These calculated values have been blurred a little, so none is exact

## monoclinic HfO2 (space group P21/c), N on O's site next to interstitial H
approximate DFT-HSE06 results
binding energy Eb (energy released on pairing) for N_O[-] + H_i[-] -> (N_O–H_i)[2-]: -0.4 eV